Estimated by a model fitted to DFT

We ran estimated r²SCAN+rVV10 on R-3m LiPb(10-11) deposited on Im-3 CoSb₃(110) (remark: this method failed a lab check: work of separation) and found that its work of separation is 1.41 J/m². We ran estimated r²SCAN+rVV10 on R-3 Pd₂₀Te₇(01-12) deposited on P-4m2 InGaP₂(100) [zincblende (110)] (remark: this method failed a lab check: work of separation) and found that its work of separation is 1.77 J/m². We ran estimated r²SCAN+rVV10 on Pbam Y₄C₅(110) deposited on P6₃mc CuI(11-20) (remark: this method failed a lab check: work of separation) and found that its work of separation is 1 J/m². When I4₁/amd TbAsO₄(100) deposited on I4₁/amd YVO₄(100) is calculated with estimated r²SCAN+rVV10, the work of separation is 1.65 J/m². We ran estimated r²SCAN+rVV10 on Cmcm ZrTe₅(010) deposited on P6/mmm YSi₂(10-11) and found that its work of separation is 0.46 J/m². We ran estimated r²SCAN+rVV10 on P2₁/m HfSe₃(101) deposited on I4/mmm La₂O₂Te(101) and found that its work of separation is 0.53 J/m². When Pm-3m FeRh(100) deposited on Fm-3m KCl(100) is calculated with estimated r²SCAN+rVV10 (remark: this method failed a lab check: work of separation), the work of separation is 0.68 J/m². When the Ti₂N(110)–Sr(111) interface is calculated with estimated r²SCAN+rVV10 (remark: this method has passed no lab check, and failed one on pairs that react), the work of separation is 1.62 J/m².